Rough figures, taken from calculations and perturbed at random

approximate HSE06 predicts that a nearest-neighbor pair of substitutional silicon on the nitrogen sublattice and silicon on the nitrogen site in beta-Si3N4 (P63/m) has a binding energy (positive if they attract) (Si_N(+1) + Si_N(+1) → Si_N–Si_N(+2)) of -0.4 eV.
approximate HSE06 gives a Ge vacancy beside F on the O site in quartz-type GeO2 (remark: a lower state of F_O–v_Ge(+2) may be missing; F_O–v_Ge can rearrange into a lower defect; v_Ge can rearrange into a lower defect) a charge-conserving binding energy for F_O(+1) + v_Ge(0) + h⁺ → F_O–v_Ge(+2) of 4.28 eV.
approximate HSE06 gives boron at a carbon site beside boron on the carbon site in 3C-SiC (F-43m) a binding energy, neutral complex from neutral partners of 1.07 eV.
approximate HSE06 predicts that the first-neighbour pair formed by substitutional N on the S site and one Ti atom in place of a host Mo atom in 2H-MoS2 (P63/mmc) has a fixed-charge binding energy (q = -2) of -0.24 eV.
approximate HSE06 gives a F atom at an interstitial site beside substitutional C on the O sublattice in monoclinic ZrO2 (remark: C_O–F_i(+3) can rearrange into a lower defect; C_O–F_i can rearrange into a lower defect; the host may rearrange around C_O(+4); F_i can rearrange into a lower defect) a binding energy (positive if they attract) (C_O(+4) + F_i(-1) → C_O–F_i(+3)) of 2.44 eV.
approximate HSE06 gives a complex of sulfur replacing a nitrogen atom and the gallium vacancy in wurtzite GaN (P63mc) (remark: S_N–v_Ga can rearrange into a lower defect) an energy lowering upon pairing, S_N(+1) + v_Ga(-3) → S_N–v_Ga(-2) of 2.79 eV.
approximate HSE06 gives a complex of Ga at a Cd site and substitutional In on the Cd sublattice in zinc-blende CdTe a binding energy (positive if they attract) (Ga_Cd(+1) + In_Cd(+1) → Ga_Cd–In_Cd(+2)) of -0.1 eV.
approximate HSE06 gives an extra Li atom between lattice sites directly beside one Ga atom in place of a host As atom in zinc-blende GaAs a binding energy (Fermi level at the conduction band's bottom) of 0.86 eV.
approximate HSE06 predicts that the nearest-neighbour configuration of Cu substituting for Zn and the Li interstitial in zincite (ZnO) has an association energy for Cu_Zn(0) + Li_i(+1) + e⁻ → Cu_Zn–Li_i(0) of 0.64 eV.
approximate HSE06 gives the first-neighbour pair formed by Mg on the In sublattice and one Si atom in place of a host In atom in bixbyite In2O3 a binding energy with pair and constituents neutral of 2.91 eV.
approximate HSE06 predicts that a complex of N replacing an O atom and a vacancy on the O site in α-SnO (P4/nmm) has a binding energy at E_F = the valence band's top of 0.61 eV.
approximate HSE06 predicts that B on the N site paired with C in place of one N atom in bulk hexagonal BN has a binding energy (positive if they attract) (between neutral defects) of 0.76 eV.
approximate HSE06 gives an interstitial H atom as a nearest neighbour of substitutional Zn on the Si site in silicon a binding energy with pair and constituents neutral of 2.19 eV.
approximate HSE06 predicts that Al on Ga's site next to Ge on Ga's site in β-Ga2O3 has a binding energy evaluated at the conduction band's bottom of 0.4 eV.
approximate HSE06 gives the F_i-H_i complex in α-quartz SiO2 (remark: F_i can rearrange into a lower defect) a fixed-charge binding energy (q = 0) of 2.32 eV.
approximate HSE06 gives Si on Hf's site next to a vacancy of O in m-HfO2 (remark: some electrons of Si_Hf–v_O(-4) may be the host's own; some electrons of Si_Hf(-2) may be the host's own) an energy lowering upon pairing, Si_Hf(-2) + v_O(-2) → Si_Hf–v_O(-4) of 1.1 eV.